Estimated by a model fitted to DFT

Formula	Space group	Case	Functional	Remark	Result
beta-Si3N4	-	Mg at a site normally held by Si in the first coordination shell of Zr substituting for Si	ML-HSE06	shallow levels aren't counted	0/-1 thermodynamic level (from VBM) 0.92 eV
crystalline InGaZnO4, with Ga and Zn ordered in rows	-	single Zn vacancy in the first coordination shell of substitutional Na on the Zn site	ML-estimated HSE06	shallow levels aren't counted	thermodynamic 0/-3 level above the valence band 1.7 eV
zircon, ZrSiO4	-	nearest-neighbour configuration of a single Zn atom replacing Si and one C atom in place of a host Si atom	ML-estimated HSE06	shallow levels aren't counted	location of ε(-2/-4) above the valence band edge 6.33 eV
tetragonal SnO	-	Ta-on-Sn substitution and interstitial Co side by side	surrogate HSE06	-	neutral complex dissociation energy -0.18 eV
CuAu-I ordered InGaAs2	P-4m2	Be in place of one Ga atom beside Ba replacing a Ga atom, an ordered alloy	ML-estimated HSE06	-	binding energy for E_F pinned at the conduction band's bottom 0.04 eV
zinc-blende AlAs	-	mobile interstitial P in charge state +1	ML-predicted r2SCAN	-	migration energy 0.72 eV
germanium	-	complex of substitutional Au on the Ge sublattice and an In_Ge substitution	ML-predicted HSE06	shallow levels aren't counted	position of the -1/-2 level above the VBM 0.5 eV
zinc-blende GaAs	F-43m	S_As-Sb_Ga pair	surrogate HSE06	shallow levels aren't counted	depth of the +3/+2 level below the CBM 0.74 eV
SiC	F-43m	interstitial Fe [+1], 3C	ML-HSE06	-	kinetic barrier to long-range diffusion 2.56 eV
orthorhombic Si2N2O	-	Al_Si-Ta_Si pair	ML-estimated HSE06	shallow levels aren't counted	+1/0 thermodynamic level (from VBM) 0.25 eV
cubic diamond (carbon)	-	pair made of an indium substitutional and a vanadium interstitial	surrogate DFT-HSE06	-	association energy (energy released on pairing) for EF at midgap 2.71 eV
monoclinic ZrO2	P21/c	fluorine substituting for oxygen next to substitutional lithium on the zirconium sublattice	surrogate HSE06	-	binding energy (attraction positive) for F_O(+1) + Li_Zr(-1) → F_O–Li_Zr(0) 0.85 eV
wurtzite GaN	-	substitutional Na on the Ga sublattice paired with interstitial F	ML-estimated HSE06	-	E_B (neutral) 1.98 eV
low quartz (SiO2)	-	Ge_Si-Fe_i complex	ML-HSE06	-	binding energy with pair and constituents neutral 0.49 eV
HfZrO4	Pc	Sc atom at an interstitial site, q = +3, ordered ferroelectric	surrogate r2SCAN	-	migration enthalpy 2.37 eV
alpha-Al2O3	R-3c	tin substituting for aluminum beside calcium on the aluminum site	ML-estimated HSE06	shallow levels aren't counted	transition level above valence band (+2/+1) 0.32 eV
HfO2	-	mobile interstitial Bi in the +3 charge state, monoclinic	estimated HSE06	-	migration barrier 2.53 eV
rutile SnO2	P42/mnm	C_O-S_O complex	estimated HSE06	shallow levels aren't counted	transition level above valence band (+8/+6) 0.13 eV
wurtzite ZnO	-	first-neighbour pair formed by Fe at a site normally held by Zn and an extra Cl atom between lattice sites	ML-HSE06	-	pair binding energy for a Fermi level at mid-gap -0.14 eV
BN	F-43m	+2 state of the Ge interstitial, zinc-blende	surrogate HSE06	-	long-range migration barrier 2.37 eV
A-type La2O3	-	substitutional Cl on the O site immediately neighbouring a single P atom replacing O	ML-HSE06	shallow levels aren't counted	0/-1 ionization level above the VBM 5.04 eV
silicon	-	Sb occupying one Si site in the first coordination shell of an extra Li atom between lattice sites	ML-predicted HSE06	-	binding energy for Sb_Si(+1) + Li_i(+1) → Sb_Si–Li_i(+2) -0.4 eV
zinc-blende ZnS	-	C_Zn substitution paired with a Ta atom occupying a Zn site	estimated HSE06	-	neutral-state association energy 0.92 eV
2H-AlN	-	Sn_Al-Te_N complex	surrogate HSE06	-	binding energy evaluated at mid-gap -0.56 eV
rock-salt MgO	-	interstitial Li beside a Fe atom occupying a Mg site	ML-predicted HSE06	-	binding energy of the +1 complex 0.15 eV
β-Ga2O3	-	interstitial Cl adjacent to a single F interstitial	surrogate HSE06	shallow levels aren't counted	ε(+2/+1) referenced to the valence band edge 0.3 eV
bixbyite In2O3	-	nearest-neighbor pair of S in place of one O atom and Mo in place of one In atom	estimated HSE06	-	binding energy of the pair in charge state +5 -1.63 eV
rhombohedral perovskite LaAlO3	-	Mg on Al's site next to Na on Al's site	ML-estimated HSE06	-	complex binding energy for total charge 0 0.46 eV
tungstenite (WS2)	P63/mmc	Cl in place of one S atom next to substitutional Te on the S sublattice	ML-estimated HSE06	-	association energy for Cl_S(0) + Te_S(0) → Cl_S–Te_S(0) -0.01 eV
bulk 2H-WSe2	-	interstitial F atom directly beside the C_i defect	surrogate HSE06	-	binding energy associated with C_i(0) + F_i(-1) → C_i–F_i(-1) 0.55 eV
ZnTe	-	Y on interstitial sites in the +1 charge state, zinc-blende	ML-predicted r2SCAN	-	migration barrier 1.23 eV
zinc-blende BAs	-	scandium replacing a boron atom beside substitutional gallium on the boron sublattice	ML-predicted HSE06	-	neutral-state association energy -0.04 eV